Estimates, from a fitted model

# ML-estimated Debye temperature θ_D [kelvins]; ML-estimated linear thermal expansion coefficient [10⁻⁶/K]
LaNi9Si3.68In0.32, 386 12
BaPS [P213], 242 12
Yb2Cu, 152 22
AsP4, 290 9
V0.8Ga0.2, 432 9
AsOs [P213], 338 7.8
W0.95Mn0.05, 372 5.1
CsCeTe2, 143 18
DyNi2B2, 405 10
Cr6Cu6C, 425 13
Cu0.95Pd0.05 [Fm-3m], 338 16
C1.92Ho0.08IO, 158 22
Mn2CoPt, 352 12
B0.97Ge0.03, 1200 5.9
SrPt, 195 15
LaRh3Ge0.05Si1.95, 432 10
La3In4Pt3, 203 14
Cs5Si2Au, 109 33
La3EuP3Co3O4, 344 13
LaCdSb, 231 15
Sn0.98TePb0.02, 201 19
HfNa3, 160 40
NbZn2Ag3O6, 292 7.5
SmTlS2, 206 15